{"compound": "triclinic Sr3Ge2As4 (001) surface", "space_group": "P-1", "method": "ML-r2SCAN meta-GGA", "ionization energy [eV]": 4.15}